{"formula": "gallium rhenium oxide (Ga₂ReO₅)", "sg": "P4/n", "case": "neutral O vacancy (VO), O-rich conditions", "xc": "ML-DFT (r2SCAN)", "defect formation energy [eV]": 4.13}
{"formula": "Hf₇Th₂GeN₈(100) surface", "sg": "Amm2", "xc": "ML-DFT (r2SCAN)", "surface energy per unit area [J m-2]": 1.41}
{"formula": "zinc copper sulfide (ZnCuS₂)", "sg": "P4/mmm", "case": "Zn vacancy diffusion, ion charge: 2, path: the easiest", "xc": "ML-HSE06 on a learned potential's paths", "activation energy for migration [eV]": 0.71}
{"formula": "amorphous SiO2/HfO2 with an oxide layer of 50% Bi and 50% Ge", "xc": "ML-DFT (r2SCAN)", "remark": "a learned potential made the glass; this method failed a lab check; the HfO2 is largely crystalline", "ΔV_th [V]": -0.489}
{"formula": "CuIrS2", "sg": "R-3m", "xc": "ML-hybrid DFT (HSE06)", "clamped-ion dielectric permittivity ε(∞)": 8.7}
{"formula": "Na2Ge2O5", "sg": "Pbca", "case": "Ho on Na's site", "xc": "ML-r2SCAN with HSE06 band edges", "remark": "further charges may be stable; 4f levels left out", "charge-state transition level (+/0) referenced to the VBM [eV]": 4.35}
{"formula": "bilayer AuSe", "xc": "ML-r2SCAN+rVV10", "remark": "this method failed a lab check", "work of separation [J m-2]": 0.400}
{"formula": "BaCuFeO3", "sg": "P4/nmm", "xc": "ML-r2SCAN+U and HSE06", "clamped-ion dielectric permittivity ε(∞)": 4.98}
{"formula": "KThSb2Se6", "sg": "Pm", "xc": "ML-r2SCAN+rVV10", "remark": "without LO-TO splitting", "highest-frequency Γ mode without LO–TO splitting [cm⁻¹]": 227}
{"formula": "amorphous As₀.₁₇Te₀.₁₅Se₀.₆₈", "xc": "ML-r2SCAN+rVV10", "remark": "a learned potential made the glass", "Young's modulus E [GPa]": 14.3}
{"formula": "PtRh4In3", "sg": "I4/mmm", "xc": "ML-DFT (r2SCAN)", "predicted energy gap [eV]": 0.00}
{"formula": "Rh-Zn-Sn compound Rh₄Zn₃Sn", "sg": "P4/mmm", "xc": "ML-DFT (r2SCAN)", "predicted energy gap [eV]": 0.00}